Machine-learning estimates, not calculations

surrogate r2SCAN gives Pd in interstitial configuration carrying total charge +1 in SnO2 (rutile) a kinetic barrier to long-range diffusion of 0.32 eV.

ML-estimated r2SCAN gives C migration by the vacancy mechanism in AlAs [F-43m] (zinc-blende, on As's site, paired with a vacancy of As, charge +2) a kinetic barrier to long-range diffusion of 2.37 eV.

ML-estimated HSE06 gives Cu atom at an interstitial site in charge state -1 in Y2O3 (bixbyite) a long-range migration barrier of 1.19 eV.

ML-estimated r2SCAN predicts that the interstitial Mn atom in the +2 charge state in Si (diamond-cubic) has a migration enthalpy of 0.84 eV.

ML-predicted r2SCAN gives Ba(i) in the +2 charge state in La2O3 (hexagonal) a migration barrier of 1.33 eV.

ML-r2SCAN predicts that N-site Ti with an adjacent N vacancy in TaN [P-6m2] (WC-type) has a migration barrier of 4.96 eV.

ML-predicted HSE06 predicts that phosphorus migration by the interstitial mechanism in HfZrO4 [Pc] (ordered ferroelectric, charge +1) has a rate-limiting migration barrier of 1.16 eV.

ML-estimated HSE06 gives Pt migration by the interstitial mechanism in CdTe [F-43m] (zinc-blende, charge 0) an activation energy for migration of 0.6 eV.

estimated r2SCAN predicts that the interstitial N atom carrying total charge -1 in Ga2O3 [C2/m] (β-phase) has a migration barrier of 1.16 eV.

surrogate r2SCAN predicts that the +3 state of W atom at an interstitial site in In0.5Ga0.5As, with In and Ga in alternate (001) planes (the real alloy is mostly random) has a hopping barrier for long-range diffusion of 1.3 eV.

estimated r2SCAN predicts that Re migration by the interstitial mechanism in GaP [F-43m] (zinc-blende, charge +1) has an activation energy for migration of 1.34 eV.

surrogate r2SCAN gives fluorine migration by the vacancy mechanism in GaAs [F-43m] (zinc-blende, on As's site, paired with a vacancy of As, charge -1) a migration barrier of 2.48 eV.

ML-r2SCAN predicts that F on O moving with a neighbouring V_O carrying total charge +1 in SrTiO3 (tetragonal) has a hopping barrier for long-range diffusion of 1.9 eV.

ML-HSE06 gives Se-site As with an adjacent Se vacancy with charge +1 in ZnSe (zinc-blende) a hopping barrier for long-range diffusion of 1.82 eV.

ML-estimated r2SCAN predicts that Al atom at an interstitial site [+1] in In2O3 (bixbyite) has a migration barrier of 1.31 eV.

estimated HSE06 gives I atom at an interstitial site carrying total charge +1 in YF3 (orthorhombic) a migration barrier of 1.01 eV.

ML-estimated r2SCAN predicts that Ge interstitial carrying total charge +4 in BAs (zinc-blende) has a migration enthalpy of 2.66 eV.

ML-estimated r2SCAN gives Ta migration by the interstitial mechanism in InGaZnO4 [P2/m] (ordered crystalline, charge +2) an energy barrier for diffusion (excluding formation) of 1.1 eV.

ML-estimated r2SCAN gives the -2 state of interstitial S in InP [F-43m] (zinc-blende) a kinetic barrier to long-range diffusion of 1.08 eV.

estimated r2SCAN predicts that Pd(i)^0 in bixbyite Sc2O3 has a migration enthalpy of 0.87 eV.

surrogate r2SCAN predicts that the Y_Zn–V_Zn complex, q = -1 in ZnO (wurtzite) has an activation energy for migration of 1.33 eV.

ML-estimated HSE06 predicts that C on the O site paired with a O vacancy with charge -2 in ZrSiO4 [I41/amd] (zircon-type) has a rate-limiting migration barrier of 4 eV.

estimated r2SCAN gives Zr_Si + V_Si complex in C54 TiSi2 a migration barrier of 1.6 eV.

ML-r2SCAN gives W interstitial [+1] in Cu2O [Pn-3m] (cuprite) a hopping barrier for long-range diffusion of 0.95 eV.

ML-estimated r2SCAN predicts that carbon hopping via vacancies in Si3N4 [P63/m] (β-phase, on N's site, paired with a vacancy of N, charge 0) has a hopping barrier for long-range diffusion of 5.04 eV.

ML-predicted r2SCAN gives Na_C bound to a nearest-neighbour C vacancy in rock-salt TaC a migration enthalpy of 4.11 eV.

estimated HSE06 predicts that Br_int with charge +3 in TiO2 (anatase) has a long-range migration barrier of 1.39 eV.

ML-r2SCAN predicts that the interstitial Lu atom carrying total charge +3 in HfO2 (polar orthorhombic) has a migration barrier of 2.47 eV.

ML-estimated r2SCAN predicts that I migration by the interstitial mechanism in Ge [Fd-3m] (diamond-cubic, charge -1) has a rate-limiting migration barrier of 1.24 eV.

surrogate HSE06 gives interstitially diffusing W in charge state +1 in zinc-blende GaSb a rate-limiting migration barrier of 1.22 eV.

surrogate r2SCAN predicts that Ca substituting Ta and migrating via a Ta vacancy in Ta (bcc) has a migration energy of 1.12 eV.

surrogate r2SCAN predicts that Co migration by the interstitial mechanism in GeO2 [P3121] (α-quartz, charge +3) has a migration enthalpy of 0.62 eV.